# Output of a DFT surrogate (not first-principles results)

[ML-r2SCAN+rVV10] amorphous Y53Al31Zr16 oxide (remark: a learned potential made the glass): Young's modulus = 124 GPa